Source of all values: a machine-learned model estimating the named method's output, not calculations or measurements. Some random noise has been added.

With surrogate HSE06, the defect-pair binding energy for a complex of an added Pd atom on top of the layer and O occupying one Se site at nearest-neighbour separation in monolayer WSe2 (remark: all defects neutral) is 0.7 eV.
Density functional theory with surrogate HSE06 puts the binding energy (energy released when two neutral defects form a neutral pair) for the first-neighbour pair formed by Ga substituting for Hf and the V_Si defect in HfSiO4 (I41/amd) at 1.5 eV.
For the 1NN complex of the Mo_i defect with Zr occupying one W site in bulk 2H-WS2, we find the surrogate HSE06 pair binding strength (energy by which the neutral pair lies below its separate neutral constituents) to be 1.8 eV.
Entry for a defect pair in GaAs (F-43m) with Pd on the Ga sublattice next to one F atom in place of a host As atom: surrogate HSE06 pair dissociation energy (energy needed to split the neutral pair into isolated neutral defects) = about 0.8 eV.
Applied to the Cl_i defect adjacent to an extra Co atom between lattice sites in SnO2 (P42/mnm), surrogate HSE06 gives the neutral binding energy (referenced to the two isolated neutral defects, positive if pairing is favoured) as 1.9 eV.
The surrogate HSE06 neutral-pair binding energy for H at a site normally held by O next to a single Cr interstitial in anatase TiO2 is about 1.8 eV.
With surrogate HSE06, the defect binding energy (pair and separate parts all uncharged, positive means bound) for θ-Al2O3 containing one Sb atom in place of a host O atom and substitutional Nb on the Al site as nearest neighbours is 4.3 eV.
Our surrogate HSE06 estimate of the binding energy (drop in energy from two distant neutral defects to one neutral pair) for the Au_Al substitutional defect and H substituting for As on neighbouring sites in zinc-blende AlAs is 1.70 eV.
Surrogate HSE06 defect binding energy (pair and separate parts all uncharged, positive means bound) for an interstitial Zr atom and one Cl atom in place of a host Te atom side by side in zinc-blende CdTe: 0.9 eV.
Modelling the Pd_i defect and a single S interstitial side by side in Ga2O3 (C2/m) with surrogate HSE06, one finds that the complex binding energy (sum of the two neutral formation energies minus that of the neutral pair) is 3.7 eV.
Using surrogate HSE06, we find that the binding energy (cost of moving the two defects far apart, all species neutral) for a complex of the Na interstitial and C at a site normally held by O at nearest-neighbour separation in monoclinic HfO2 is 3.6 eV.
According to surrogate HSE06, the neutral-pair binding energy (positive when the pair is more stable than its separate neutral parts) for interstitial Ru next to a single Mo atom replacing Al in zinc-blende AlAs equals 1.72 eV.
